# Values estimated by a neural network (not calculations)

NaAgTe₂ [No. 12] / ML-r2SCAN+rVV10 / heat of formation: -0.4 eV atom⁻¹